Q: What does ML-r2SCAN with HSE06 band edges give for the point defect V$_{Au}$ in MgSn(AuO$_{3}$)$_{2}$ [#12] (remark: further charges may be stable)?
A: The transition level above valence band (+1/0) is 0.9 eV.